Surrogate-model predictions

We ran estimated HSE06 on the C_Hf-Cu_i pair in monoclinic HfO2 (P21/c) (remark: shallow levels aren't counted) and found that its transition level above valence band (-1/-3) is 4.61 eV. When the V_O-C_i complex in alpha-quartz SiO2 (P3221) is calculated with ML-estimated HSE06, the binding energy of the complex formed via v_O(0) + C_i(0) → v_O–C_i(0) is 2.25 eV. We ran ML-HSE06 on O on C's site next to Sn on C's site in 3C-SiC (F-43m) and found that its fixed-charge binding energy for O_C(+1) + Sn_C(0) → O_C–Sn_C(+1) is 0.79 eV. We ran ML-HSE06 on the nearest-neighbour pair of P on the Al sublattice and Ni substituting for Al in α-Al2O3 (R-3c) (remark: shallow levels aren't counted) and found that its ε(-6/-7) referenced to the valence band edge is 7.97 eV. When a vanadium interstitial defect complexed with a bismuth substitutional in diamond cubic Si (Fd-3m) is calculated with surrogate HSE06, the binding energy of the complex (positive = bound) for Bi(Si)⁺¹ + vanadium(i)⁰ ⇌ (Bi(Si)–vanadium(i))⁺¹ is 0.25 eV. We ran ML-estimated HSE06 on the Fe interstitial adjacent to interstitial Li in wurtzite GaN and found that its binding energy, neutral complex from neutral partners is 0.25 eV.